Approximate values: calculated results with some random noise added.

The approximate PBE0 number for the E_b for Ag_Zn^-1 + Si_Zn^+2 ⇌ (Ag_Zn-Si_Zn)^+1 (isolated defects minus complex) of substitutional silver on the zinc site paired with substitutional silicon on the zinc site (Ag_Zn–Si_Zn) in zinc oxide is about 0.63 eV.
The conduction band lineup (Si0.75Ge0.25 measured from Si) that approximate DFT-r2SCAN assigns to the interface between the Si0.75Ge0.25 film and the Si(110) substrate (remark: the alloy is an ordered stand-in) is -0.2 eV.
In approximate DFT-HSE06, the segregation energy E_seg from the In0.25Ga0.75As interior associated with magnesium substituted for gallium or indium at the interface between In0.25Ga0.75As and the GaAs(001) substrate (1.56×10¹⁴ per cm²) is about 0.04 eV.
Density functional theory with approximate DFT-r2SCAN puts the solute–vacancy pair binding energy (negative = repulsive) for vacancy-assisted diffusion of substitutional rhenium on titanium sites in hcp titanium (No. 194) at 0.24 eV.
Q: What is the approximate DFT-r2SCAN migration barrier within the (0 0 1) plane for Mn_i migration in hexagonal lanthanum oxide (No. 164, +2 charge state, unpaired electrons: 5) (remark: The lowest form's or the saddle's largest moves, in the smaller cell and then in HSE06, add up to over 0.8 Å, so HSE06's value is less sure)? A: 0.86 eV.
The E_b for Al_Mg^+1 + v_O^0 ⇌ (Al_Mg-v_O)^+1 (isolated defects minus complex) for substitutional aluminum on the magnesium site paired with a missing oxygen atom (Al_Mg–v_O) in magnesium oxide, according to approximate DFT-HSE06, is 0.5 eV.
If you need the segregation energy E_seg from the GaN interior for In in place of Al or Ga at the interface of AlN on GaN(0001) (2.85×10¹⁴ per cm²), approximate DFT-HSE06 gives -0.2 eV.
For a missing carbon atom paired with a missing silicon atom (v_C–v_Si) in 3C-silicon carbide (No. 216) (remark: v_Si can rearrange into a lower defect), the approximate DFT-HSE06 E_b for neutral defects (isolated defects minus complex) is 4.17 eV.
The approximate DFT-r2SCAN result for the E_m (3D) of S migration by the interstitial mechanism in Sc2O3 (Ia-3, bixbyite, charge -2) (remark: In r2SCAN a form with the displaced host atom further from the guest, or the host further rearranged, lies up to 1.1 eV below the lowest compact form) is about 1.5 eV.
Next is LaPt5/6H-SiC(000-1) (remark: this method failed its lab check), where approximate r2SCAN with HSE06 band edges puts the n-SBH at about 1.2 eV.
The table lists the approximate DFT-r2SCAN change in band offsets (germanium relative to silicon) for tin occupying Ge or Si lattice sites at the interface of germanium on (110)-oriented silicon (1.59×10¹⁴ per cm²) as about -0.02 eV.
Question: For lead occupying Ge or Si lattice sites at the interface of germanium on (110)-oriented silicon (0.8×10¹⁴ per cm²), what is the interfacial segregation energy (Ge bulk reference) in approximate DFT-r2SCAN? Answer: 0.0 eV.
Note that the approximate HSE06 + spin-orbit coupling valence band lineup (first layer measured from the second layer) for an InAs1−xSbx (x = 0.25)/AlxGa1−xSb (x = 0.5625) heterostructure, pseudomorphic on GaSb(001) is -0.09 eV.
Our approximate HSE06 + spin-orbit coupling estimate of the conduction band lineup (second layer measured from the first layer) for a CdS/Hg0.1875Zn0.625Cd0.1875S heterostructure, pseudomorphic on GaAs(001) is 0.15 eV.
Estimated E_b for v_Al^-2 + H_i^+1 ⇌ (v_Al-H_i)^-1 (isolated defects minus complex) for a missing aluminum atom paired with hydrogen in an interstitial position (v_Al–H_i) in aluminum nitride (remark: v_Al can rearrange into a lower defect) (approximate DFT-r2SCAN): 4.19 eV.
In approximate DFT-HSE06, the metastable trap level E_t − E_v (+4/+3) associated with substitutional nitrogen on the oxygen site paired with substitutional yttrium on the titanium site (N_O–Y_Ti) in anatase (titanium dioxide) (remark: N_O–Y_Ti(+4) has rearranged away from the named sites; N_O–Y_Ti(+4) may not be converged; the host may rearrange around N_O–Y_Ti(+4)) is about 1.85 eV.
